These calculated values have been blurred a little, so none is exact

crystal  symmetry  system  theory  remark  result
monoclinic HfO2  -  nickel diffusing interstitially, q = +2  approximate HSE06  At the highest saddle the closed shell isn't the lowest electronic state; If the spin changes on the way, to 2 unpaired electrons, the barrier in r2SCAN could be as low as 3.27 eV; If the spin changes on the way, to 2 unpaired electrons, the barrier in HSE06 could be as low as 3.10 eV  migration barrier (within the (1 0 0) plane) 3.96 eV
W  -  diffusion of the Cr_W-Vac_W complex  approximate r²SCAN  The final single points moved r2SCAN's barrier by +0.25 eV, so it depends on the k-points, or on which electronic state a run finds  migration barrier (in all three dimensions) 2.01 eV
ordered ferroelectric HfZrO4  -  potassium diffusing interstitially, q = +1  approximate r²SCAN  -  migration barrier (along [0 0 1]) 1.6 eV
MgO  Fm-3m  S migration by the vacancy mechanism, rock-salt, on O's site, paired with a vacancy of O, charge 0  approximate HSE06  -  migration barrier (in all three dimensions) 4.5 eV
Si  -  zinc diffusing interstitially, q = 0  approximate r²SCAN  -  migration barrier (in all three dimensions) 0.84 eV
bixbyite Y2O3  -  calcium diffusing interstitially, q = +2  approximate HSE06  -  migration barrier (in all three dimensions) 2.12 eV
GaSb  -  diffusion of the Sc_Ga-Vac_Ga complex, q = -3  approximate HSE06  -  migration barrier (in all three dimensions) 1.86 eV
fluorite-type CaF2  -  boron diffusing interstitially, q = -1, unpaired electrons: 2  approximate r²SCAN  -  migration barrier (in all three dimensions) 1.2 eV
GaP  -  titanium diffusing interstitially, q = +1, unpaired electrons: 3  approximate r²SCAN  -  migration barrier (in all three dimensions) 1.8 eV
Ge  Fd-3m  Sb migration by the interstitial mechanism, diamond-cubic, charge +1  approximate r²SCAN  -  migration barrier (in all three dimensions) 0.82 eV
SnO2  P42/mnm  Ru migration by the interstitial mechanism, rutile, charge +2  approximate r²SCAN  At the highest saddle the closed shell isn't the lowest electronic state; If the spin changes on the way, to 2 unpaired electrons, the barrier in r2SCAN could be as low as 1.88 eV  migration barrier (in all three dimensions) 2.28 eV
hexagonal La2O3  -  vanadium diffusing interstitially, q = +5  approximate r²SCAN  The lowest form's or the saddle's largest moves, in the smaller cell and then in HSE06, add up to over 0.8 Å, so HSE06's value is less sure  migration barrier (within the (0 0 1) plane) 1.39 eV
bulk 2H-WS2  -  antimony diffusing interstitially, q = 0, unpaired electrons: 1  approximate r²SCAN  r2SCAN's barrier changed by -0.34 eV from the smaller supercell to the larger, so it may not be converged in the cell's size  migration barrier (within the (0 0 1) plane) 0.39 eV
anatase TiO2  -  gold diffusing interstitially, q = +3  approximate r²SCAN  -  migration barrier (in all three dimensions) 1.64 eV
TiSi2  Fddd  Ag migration by the vacancy mechanism, C54, on Ti's site, paired with a vacancy of Ti  approximate r²SCAN  -  migration barrier (along [0 1 1]) 4.1 eV
AlN  -  germanium diffusing interstitially, q = +4  approximate r²SCAN  In r2SCAN a form with the displaced host atom further from the guest, or the host further rearranged, lies up to 0.5 eV below the lowest compact form  migration barrier (within the (0 0 1) plane) 2.61 eV
Cu2O  Pn-3m  Ar migration by the interstitial mechanism, cuprite, charge 0  approximate r²SCAN  -  migration barrier (in all three dimensions) 0.13 eV
bixbyite In2O3  -  diffusion of the S_O-Vac_O complex, q = +2  approximate r²SCAN  -  migration barrier (in all three dimensions) 2.41 eV
ordered crystalline InGaZnO4  -  vanadium diffusing interstitially, q = +4, unpaired electrons: 1  approximate HSE06  In r2SCAN a form with the displaced host atom further from the guest, or the host further rearranged, lies up to 0.4 eV below the lowest compact form  migration barrier (along [0 1 0]) 1.4 eV
AlAs  -  silicon diffusing interstitially, q = +2  approximate HSE06  At the highest saddle the closed shell isn't the lowest electronic state  migration barrier (in all three dimensions) 1.09 eV
zircon-type ZrSiO4  -  gold diffusing interstitially, q = -1  approximate HSE06  -  migration barrier (along [0 0 1]) 0.05 eV
GaN  -  palladium diffusing interstitially, q = +2, unpaired electrons: 2  approximate r²SCAN  If the spin changes on the way, to 0 unpaired electrons, the barrier in r2SCAN could be as low as 0.41 eV; If the spin changes on the way, to 0 unpaired electrons, the barrier in HSE06 could be as low as 0.44 eV  migration barrier (within the (0 0 1) plane) 0.44 eV
ZnO  P63mc  In migration by the interstitial mechanism, wurtzite, charge +3  approximate HSE06  r2SCAN's barrier changed by +0.34 eV from the smaller supercell to the larger, so it may not be converged in the cell's size  migration barrier (within the (0 0 1) plane) 1.29 eV
Sc2O3  Ia-3  He migration by the interstitial mechanism, bixbyite, charge 0  approximate HSE06  -  migration barrier (in all three dimensions) 1.28 eV